Surrogate-model predictions

[surrogate r2SCAN+rVV10] Li(110) on SnO(001) (litharge structure) (remark: this method failed a lab check: a work of adhesion's change between two substrates): interfacial work of separation = 0.7 J m-2
[surrogate r2SCAN+rVV10] ScSi(111) [Cmcm]/Sr2Sn(100) [Pnma] interface (remark: this method failed a lab check: work of separation): interfacial work of separation = 1 J m-2
[surrogate r2SCAN+rVV10] HfO2(101) [P4_2/nmc]/YVO4(100) [I4_1/amd] interface: interfacial work of separation = 1.4 J m-2
[surrogate r2SCAN+rVV10] Ir3Ge7(100) [Im-3m]/CuAlTe2(001) [I-42d] interface (remark: this method failed a lab check: work of separation): interfacial work of separation = 1.5 J m-2
[surrogate r2SCAN+rVV10] LaPb3(100) [Pm-3m]/Li2CeP2(0001) [P-3m1] interface (remark: this method failed a lab check: work of separation): interfacial work of separation = 0.9 J m-2
[surrogate r2SCAN+rVV10] P63/mmc Hf(10-11) on I-42d AgGaTe2(110) (remark: this method failed a lab check: work of separation): interfacial work of separation = 2.3 J m-2
[surrogate r2SCAN+rVV10] Rh2P(100) [Fm-3m]/TaC(100) [Fm-3m] interface: interfacial work of separation = 3.8 J m-2
[surrogate r2SCAN+rVV10] LiGa(100) [Fd-3m]/ZnFe2O4(100) [Fd-3m] interface (remark: this method failed a lab check: work of separation): interfacial work of separation = 2.5 J m-2
[surrogate r2SCAN+rVV10] AgBr(100) [Fm-3m]/CuCl(110) [F-43m] interface: interfacial work of separation = 0.3 J m-2
[surrogate r2SCAN+rVV10] Sr2Nb2O7(010) [Cmc2_1]/Sc2Te3(001) [Fddd] interface: interfacial work of separation = 0.7 J m-2
[surrogate r2SCAN+rVV10] Ar(110) [Fm-3m]/InP(110) [F-43m] interface: interfacial work of separation = 0.1 J m-2
[surrogate r2SCAN+rVV10] W(100) [Pm-3n]/Si(100) [Fd-3m] interface (remark: this method failed a lab check: work of separation): interfacial work of separation = 4.4 J m-2
[surrogate r2SCAN+rVV10] P63/mmc Ti2GaN(0001) on I4/mcm CuAl2(211): interfacial work of separation = 4.1 J m-2
[surrogate r2SCAN+rVV10] CuAu(110) [P4/mmm]/GaAs(111)A [F-43m] interface (remark: this method failed a lab check: work of separation): interfacial work of separation = 1.5 J m-2
[surrogate r2SCAN+rVV10] MgWO4(110) [P2/c]/TbN(100) [Fm-3m] interface: interfacial work of separation = 1.3 J m-2
[surrogate r2SCAN+rVV10] Pt(110) [Fm-3m]/RuSi(110) [P2_13] interface (remark: this method failed a lab check: work of separation): interfacial work of separation = 4.6 J m-2
[surrogate r2SCAN+rVV10] TiRu(111) [Pm-3m]/ScAl3(111) [Pm-3m] interface: interfacial work of separation = 4 J m-2
[surrogate r2SCAN+rVV10] ZrC(100) [Fm-3m]/W(100) [Pm-3n] interface: interfacial work of separation = 3.7 J m-2
[surrogate r2SCAN+rVV10] Nd2O3(0001) [P-3m1]/BAs(110) [F-43m] interface: interfacial work of separation = 1.3 J m-2
[surrogate r2SCAN+rVV10] IrSi(011) [Pnma]/SrSiO3(11-1) [C2/c] interface (remark: this method failed a lab check: work of separation): interfacial work of separation = 0.9 J m-2
[surrogate r2SCAN+rVV10] Rh2P(100) [Fm-3m]/CdTe(110) [F-43m] interface (remark: this method failed a lab check: work of separation): interfacial work of separation = 2.4 J m-2
[surrogate r2SCAN+rVV10] B13C2(01-15) [R-3m]/LaOCl(001) [P4/nmm] interface (remark: this method failed a lab check: work of separation): interfacial work of separation = 0.6 J m-2
[surrogate r2SCAN+rVV10] Co2MnAl(100) [Fm-3m]/YCuS2(100) [Pnma] interface (remark: this method failed a lab check: work of separation): interfacial work of separation = 1.6 J m-2
[surrogate r2SCAN+rVV10] P63/m Ti3Se4(10-10) on Ia-3d Gd3Ga5O12(110) (remark: this method failed a lab check: work of separation): interfacial work of separation = 2 J m-2